Approximate values from a learned model for materials that may not exist (not simulated directly).

At the ML-r2SCAN level, GdB2 on 4H-SiC(0001) shows an interface energy of 1.5 J/m².
According to ML-r²SCAN+rVV10, CoCuZnSiTe4 in P-1, #2 has an estimated band gap of 0.4 eV.
At the ML-r²SCAN+rVV10 with HSE06 band edges level, CuAu (101) on top of La2SiO5 (−101) shows an electron barrier of 3.2 eV.
At the ML-r2SCAN level, Sr2InSn4Pt2(10-10) surface in P63mc, #186 shows an adsorption energy of F by r2SCAN of -2.0 eV.
According to ML-r2SCAN, In3AsSe3 in R3m, #160 has a mean lattice thermal conductivity with one isotope of each element at 300 K by the Boltzmann equation in r2SCAN of 2.8 W/(m K).
According to ML-r²SCAN on a learned potential's paths, Ca migration by the vacancy mechanism in Ca in Fm-3m (path: the easiest) has a migration barrier of 0.3 eV.
At the ML-PBEsol level, Sc3Ir4Sn4(114) surface in Immm, #71 shows a work function of 4.3 eV.
According to ML-r2SCAN, TbRh5Bi3 in Pnma, #62 (remark: 4f levels left out) has an estimated band gap of 0.0 eV.
At the ML-HSE06 level, the (010) surface of CuB2O4 in P21/c (from the bulk band edges) shows an ionization energy of 8.6 eV.
At the ML-HSE06 with spin–orbit coupling level, the In0.375Al0.0625Ga0.5625As0.25P0.75/GaAs heterojunction, coherently strained to (110)-oriented InP (remark: this method failed a lab check) shows a hole barrier from the first layer into the second of -0.3 eV.
According to ML-r2SCAN, Au2Pd4As(112) surface in P-4m2, #115 has a surface energy of 1.2 J/m2.
According to ML-DD-RSH-CAM, a polonium atom occupying an indium lattice site in ordered In0.5Al0.5As in I-42d, #122 (remark: further charges may be stable) has a transition level above valence band (0/-1) of 1.6 eV.
According to ML-r²SCAN+rVV10, Al3Sc (111) on top of W-ended W2B (001) (remark: this method failed a lab check) has a work of separation of 4.1 J/m².
According to ML-r2SCAN, MgRh2P in Pnma, #62 has a shear modulus of 60 GPa.
According to ML-r²SCAN with HSE06's shift, B-Si-Al-O glass (cation ratio B:Si:Al = 62:23:15) (remark: a learned potential made the glass; this method failed a lab check) has an estimated Tauc gap of 7.6 eV.
According to an ML model of a dielectric-dependent hybrid with spin–orbit coupling, the β-Al1.5In0.25Ga0.25O3/β-(Al0.625Ga0.375)2O3 heterojunction, coherently strained to (−201)-oriented β-Al0.75In0.25GaO3 (remark: this method failed a lab check) has an electron barrier from the first layer into the second of 0.0 eV.
At the ML-r²SCAN with HSE06 band edges level, a NiB contact on O-terminated diamond (100) (remark: this method failed a lab check) shows an electron barrier of 3.1 eV.
At the ML-r²SCAN with HSE06's shift level, amorphous Ni80Y15Si5 oxide (remark: a learned potential made the glass; this method failed a lab check) shows an estimated Tauc gap of 4.1 eV.
At the ML-r2SCAN level, an YNi contact on Ga2AsP (110) shows an interface energy of -1.4 J/m².
At the ML-r²SCAN+rVV10 level, amorphous Zn50Sb32Nb18 oxide (remark: a learned potential made the glass) shows a formation energy of -1.9 eV/atom.
According to ML-r²SCAN+rVV10, a film of TmOI (001) [P4/nmm] on C (100) [Fd-3m], coincidence cell 3 (remark: this method failed a lab check) has a work of separation of 0.3 J/m².
According to ML-PBEsol, FeCo3Ga4 in P4/mmm, #123 has a phonon-limited resistivity at 300 K of 10 μΩ cm.
At the ML-r²SCAN+rVV10 with HSE06 band edges level, CaF2 (111) [Fm-3m] with a SrSn2As2 (0001) [R-3m] overlayer (remark: this method failed a lab check) shows an electron barrier of 3.4 eV.
According to ML-r²SCAN with hybrid band edges, the amorphous Tm0.9Ga0.1O1.5/GaSb interface (remark: a learned potential made the glass; this method failed a lab check; 4f levels left out) has an electron barrier of 2.0 eV.
According to ML-r²SCAN+rVV10 with HSE06 band edges, MoS2 (0001) [R3m] with a Ta2AlC (0001) [P63/mmc] overlayer (remark: this method failed a lab check) has an electron barrier of 0.6 eV.
At the ML-r2SCAN level, LaFe4Ga in Cmmm, #65 shows a bulk modulus of 101 GPa.
At the ML-r2SCAN level, crystalline Be3Ti on amorphous HfO2 (remark: a learned potential made the glass) shows a unrelaxed work of separation of 3.6 J/m².
According to ML-r²SCAN+rVV10, Ra10Hg6RuO5 in P4/nmm has a shear modulus of 16 GPa.
At the ML-r²SCAN+rVV10 with HSE06 band edges level, a Bi2O2Se (101) [I4/mmm]/ScAlN2 (010) [Pmc21] [wurtzite (10-10)] heterostructure shows a valence offset (film less substrate) of 0.2 eV.
According to an ML model of a learned potential, Sr24.2Si13.8Mg9.5O35.2N17.3 glass has a density of 3.9 g/cm³.
According to ML-r2SCAN, MgZnSe2 in Pna21 (at 300 K) has an isotopically pure lattice thermal conductivity of 11 W/(m K).
At the ML-r2SCAN level, OsGe(110) surface in Pm-3m, #221 shows an adsorption energy of F by r2SCAN of -0.3 eV.